A fitted model's guesses (not simulated directly)

formula; symmetry; functional; predicted band gap [eV]
LiPtSbS2; Pca21; ML-r²SCAN+rVV10; 0.82